Estimates from a network trained on simulations for possibly hypothetical materials:

## amorphous Si61Al39 oxynitride with 38% N
ML-r2SCAN+rVV10 results
remark: a learned potential made the glass
gravimetric density: 2.9 g/cc

## amorphous Zr0.59W0.23Y0.18
ML-r²SCAN results
remark: a learned potential made the glass
gravimetric density: 8.1 g/cc

## amorphous Te0.77Ta0.23Ox
ML-r2SCAN+rVV10 results
remark: a learned potential made the glass
gravimetric density: 6.0 g/cc

## amorphous Se24Te76
ML-r2SCAN+rVV10 results
remark: a learned potential made the glass
gravimetric density: 5.5 g/cc

## amorphous Sn64In27Si9 oxide
ML-r2SCAN+rVV10 results
remark: a learned potential made the glass
gravimetric density: 6.3 g/cc

## amorphous tin indium zinc oxide (In/(Sn+In+Zn) = 0.25, Zn/(Sn+In+Zn) = 0.21)
ML-r2SCAN+rVV10 results
remark: a learned potential made the glass
gravimetric density: 6.5 g/cc

## amorphous La0.49Pb0.38W0.13O1.5
ML-r2SCAN+rVV10 results
remark: a learned potential made the glass
gravimetric density: 7.1 g/cc

## amorphous LaScGaOx (La:Sc:Ga = 88:8:4)
ML-r2SCAN+rVV10 results
remark: a learned potential made the glass
gravimetric density: 6.0 g/cc

## amorphous Se0.73As0.17Si0.1
ML-r2SCAN+rVV10 results
remark: a learned potential made the glass
gravimetric density: 4.0 g/cc

## amorphous Zr0.71Al0.29O1.86
ML-r2SCAN+rVV10 results
remark: a learned potential made the glass
gravimetric density: 5.0 g/cc

## amorphous In0.4Si0.35Hf0.19Ga0.06O1.77
ML-r2SCAN+rVV10 results
remark: a learned potential made the glass
gravimetric density: 5.7 g/cc

## amorphous Y0.47Si0.33Zr0.2O1.77
ML-r2SCAN+rVV10 results
remark: a learned potential made the glass
gravimetric density: 4.4 g/cc

## amorphous Zr0.49Al0.32Zn0.19O1.65
ML-r2SCAN+rVV10 results
remark: a learned potential made the glass
gravimetric density: 4.8 g/cc

## amorphous Ge0.76Si0.12B0.12Ox
ML-r2SCAN+rVV10 results
remark: a learned potential made the glass
gravimetric density: 3.3 g/cc

## amorphous Zn0.76Ga0.18W0.06Ox
ML-r2SCAN+rVV10 results
remark: a learned potential made the glass
gravimetric density: 5.7 g/cc

## amorphous SiTeOx (Si:Te = 62:38)
ML-r2SCAN+rVV10 results
remark: a learned potential made the glass
gravimetric density: 3.7 g/cc